Machine-learning estimates, not calculations

| Compound | Symmetry | Case | Method | Result |
|---|---|---|---|---|
| diamond cubic silicon | - | Pd–Ge complex (Pd_Si–Ge_Si) | ML-predicted DFT-HSE06 | pair binding energy (isolated defects minus complex) for neutral pair from neutral constituents 0.1 eV |
| Si2N2O (disilicon dinitride oxide) | Cmc21, orthorhombic | vacancy–As complex (Vac_N–As_O) | ML-DFT-HSE06 | pair binding energy (isolated defects minus complex) for neutral pair from neutral constituents 2.43 eV |
| cubic yttrium oxide | Ia-3, cubic | Te–N complex (Te_O–N_O) | ML-DFT-HSE06 | pair binding energy (isolated defects minus complex) for N_O^{••••} + Te_O^{••} → (N_O-Te_O)^{••••••} -0.34 eV |
| monoclinic zirconia | - | Cl–Ba complex (Cl_O–Ba_Zr) | ML-DFT-HSE06 | pair binding energy (isolated defects minus complex) for Ba_Zr^{×} + Cl_O^{•} → (Ba_Zr-Cl_O)^{•} 0.87 eV |
| zinc-blende Si0.5Ge0.5 | F-43m, cubic | Sb–Ni complex (Sb_Si–Ni_Ge), an ordered alloy | estimated DFT-HSE06 | pair binding energy (isolated defects minus complex) for neutral pair from neutral constituents 1.29 eV |
| rutile tin dioxide | - | Ga–C complex (Ga_Sn–C_O) | ML-estimated DFT-HSE06 | pair binding energy (isolated defects minus complex) for E_F = E_v + E_g/2 3.2 eV |
| InGaZnO4 (IGZO) | P2/m, monoclinic | Si–Ge complex (Si_In–Ge_Zn), an ordered alloy | surrogate DFT-HSE06 | pair binding energy (isolated defects minus complex) for E_F = E_v + E_g/2 -0.43 eV |
| α-alumina | R-3c, rhombohedral | Be–Be complex (Be_Al–Be_Al) | estimated DFT-HSE06 | pair binding energy (isolated defects minus complex) for Be_Al^{×} + Be_Al^{•} → (Be_Al-Be_Al)^{•} 1.01 eV |
| cubic indium phosphide | F-43m, cubic | vacancy–B complex (Vac_In–B_In) | surrogate DFT-HSE06 | pair binding energy (isolated defects minus complex) for neutral pair from neutral constituents 0.16 eV |
| hexagonal La2O3 | P-3m1 | Hf on La's site next to interstitial Mn | ML-estimated DFT-HSE06 | pair binding energy (isolated defects minus complex) for E_F = E_v + E_g/2 0.38 eV |
| cubic zinc telluride | - | O–Li complex (O_i–Li_Zn) | surrogate DFT-HSE06 | pair binding energy (isolated defects minus complex) for neutral pair from neutral constituents 0.74 eV |
| bixbyite indium oxide | - | Li–Ti complex (Li_i–Ti_In) | estimated DFT-HSE06 | pair binding energy (isolated defects minus complex) for Ti_In^{•} + Li_i^{•} → (Ti_In-Li_i)^{••} -0.24 eV |
| fluorite calcium fluoride | - | Co–Cl complex (Co_i–Cl_F) | estimated DFT-HSE06 | pair binding energy (isolated defects minus complex) for neutral pair from neutral constituents 0.41 eV |
| wurtzite aluminum nitride | P63mc, hexagonal | Cr–Ca complex (Cr_i–Ca_Al) | surrogate DFT-HSE06 | pair binding energy (isolated defects minus complex) for Ca_Al′ + Cr_i^{•} → (Ca_Al-Cr_i)^{×} 0.94 eV |
| rhombohedral LaAlO3 | R-3c | Nb on Al's site next to interstitial Ni | ML-DFT-HSE06 | pair binding energy (isolated defects minus complex) for neutral pair from neutral constituents 0.56 eV |
| cuprite cuprous oxide | - | Ni–Mg complex (Ni_i–Mg_Cu) | ML-DFT-HSE06 | pair binding energy (isolated defects minus complex) for Mg_Cu^{×} + Ni_i^{×} → (Mg_Cu-Ni_i)^{×} 0.37 eV |
| β-silicon nitride | - | Cr–Ti complex (Cr_i–Ti_Si) | estimated DFT-HSE06 | pair binding energy (isolated defects minus complex) for Ti_Si′ + Cr_i′ → (Ti_Si-Cr_i)′′ 0.94 eV |
| zinc-blende GaAs | F-43m | Li on Ga's site next to interstitial H | surrogate DFT-HSE06 | pair binding energy (isolated defects minus complex) for Li_Ga′ + H_i^{•} → (Li_Ga-H_i)^{×} 1.1 eV |
| diamond-cubic germanium | Fd-3m, cubic | Sb–Lu complex (Sb_Ge–Lu_Ge) | surrogate DFT-HSE06 | pair binding energy (isolated defects minus complex) for neutral pair from neutral constituents 1.26 eV |
| monoclinic gallium oxide | - | N–As complex (N_i–As_O) | ML-DFT-HSE06 | pair binding energy (isolated defects minus complex) for As_O′ + N_i′ → (As_O-N_i)′′ -0.22 eV |
| baddeleyite-type hafnium oxide | - | Co–Si complex (Co_i–Si_Hf) | estimated DFT-HSE06 | pair binding energy (isolated defects minus complex) for Si_Hf^{×} + Co_i^{×} → (Si_Hf-Co_i)^{×} 1.24 eV |
| zincite (zinc oxide) | - | Y–In complex (Y_Zn–In_Zn) | ML-predicted DFT-HSE06 | pair binding energy (isolated defects minus complex) for In_Zn^{•} + Y_Zn^{•} → (In_Zn-Y_Zn)^{••} -0.46 eV |
| rock-salt magnesium oxide | - | Be–Be complex (Be_i–Be_i) | ML-DFT-HSE06 | pair binding energy (isolated defects minus complex) for neutral pair from neutral constituents 0.91 eV |
| wurtzite GaN | P63mc | Fe on Ga's site next to Y on Ga's site | ML-DFT-HSE06 | pair binding energy (isolated defects minus complex) for neutral pair from neutral constituents 0.07 eV |
| alpha-quartz SiO2 | P3221 | S on O's site next to Y on Si's site | ML-estimated DFT-HSE06 | pair binding energy (isolated defects minus complex) for S_O^{×} + Y_Si′ → (S_O-Y_Si)′ 0.52 eV |
| antiferrodistortive strontium titanate | - | Ni–Ni complex (Ni_i–Ni_i) | ML-DFT-HSE06 | pair binding energy (isolated defects minus complex) for Ni_i^{••} + Ni_i^{••} → (Ni_i-Ni_i)^{••••} -0.04 eV |
| zinc-blende ZnS | F-43m, cubic | Ni–C complex (Ni_i–C_Zn) | ML-predicted DFT-HSE06 | pair binding energy (isolated defects minus complex) for C_Zn^{••} + Ni_i^{×} → (C_Zn-Ni_i)^{••} 0.79 eV |
| diamond (carbon) | - | K–Nb complex (K_i–Nb_C) | ML-DFT-HSE06 | pair binding energy (isolated defects minus complex) for Nb_C′ + K_i^{•} → (Nb_C-K_i)^{×} 2.2 eV |
| alpha-tin monoxide | P4/nmm, tetragonal | Ta–B complex (Ta_Sn–B_Sn) | surrogate DFT-HSE06 | pair binding energy (isolated defects minus complex) for p-type limit, E_F = E_v 0.01 eV |
| 4H-silicon carbide | - | K–Be complex (K_Si–Be_C) | estimated DFT-HSE06 | pair binding energy (isolated defects minus complex) for E_F = E_v + E_g/2 2.05 eV |
| cubic scandium oxide | - | Si–Fe complex (Si_Sc–Fe_Sc) | ML-DFT-HSE06 | pair binding energy (isolated defects minus complex) for Fe_Sc′′ + Si_Sc′ → (Fe_Sc-Si_Sc)′′′ 0.08 eV |